Estimates for ideal, clean interfaces

LaPb3(100) (Pm-3m) on LaBO3(101) (Pnma) was studied in ML-predicted r2SCAN+rVV10 (remark: this method failed a lab check: work of separation), where its work per unit area to separate the interface into two free surfaces equals 1.19 J m-2.
Pd(100) (Fm-3m) on ZnAl2S4(100) (Fd-3m) was studied in ML-predicted r2SCAN+rVV10 (remark: this method failed a lab check: work of separation), where its work per unit area to separate the interface into two free surfaces equals 2.09 J m-2.
Within ML-predicted r2SCAN+rVV10, LuPd(100) (Pm-3m) on Sr2Ru3O10(100) (C2/m) is found to have a work per unit area to separate the interface into two free surfaces of 4.84 J m-2.
Within ML-predicted r2SCAN+rVV10, Pd2Si(10-10) (P-62m) on Y3Ge5(010) (Fdd2) is found to have a work per unit area to separate the interface into two free surfaces of 2.44 J m-2.
Pd13Te3(111) (Fd-3m) on Fe4N(111) (Pm-3m) was studied in ML-predicted r2SCAN+rVV10, where its work per unit area to separate the interface into two free surfaces equals 3.54 J m-2.
NdTe(100) (Fm-3m) on WB(001) (I41/amd) was studied in ML-predicted r2SCAN+rVV10, where its work per unit area to separate the interface into two free surfaces equals 2.02 J m-2.
CdSe(110) (F-43m) on Si(110) (Fd-3m) was studied in ML-predicted r2SCAN+rVV10, where its work per unit area to separate the interface into two free surfaces equals 1.32 J m-2.
Within ML-predicted r2SCAN+rVV10, PtSe2(0001) (P-3m1) on K2PtCl6(110) (Fm-3m) (remark: this method failed a lab check: work of separation) is found to have a work per unit area to separate the interface into two free surfaces of 0.17 J m-2.